These calculated values have been blurred a little, so none is exact

[approximate HSE06] crystalline InGaZnO4, with Ga and Zn ordered in rows, N atom occupying an O site next to Sn on the In site: E_C − ε(+1/0) = 2.38 eV
[approximate HSE06] C-type Sc2O3, one N atom in place of a host O atom and F substituting for O side by side: E_C − ε(0/-1) = 0.06 eV